Estimated by a model fitted to DFT

ferroelectric orthorhombic HfO2, Cu_i-O_i pair by estimated HSE06 -> binding energy (positive if they attract) (Fermi level at the host's own trapped hole's level) -1.01 eV
4H-SiC, 1NN complex of substitutional P on the Si site with substitutional H on the C site by ML-predicted HSE06 (remark: shallow levels aren't counted) -> energy of the 0/-1 transition above the valence band top 2.19 eV
monoclinic ZrO2, As_O-Ba_Zr pair by ML-HSE06 -> pair binding energy for a Fermi level at mid-gap 1.21 eV
θ-Al2O3, Be at an interstitial site immediately neighbouring the N_O substitutional defect by surrogate HSE06 (remark: shallow levels aren't counted) -> energy of the +3/+2 transition above the valence band top 0.12 eV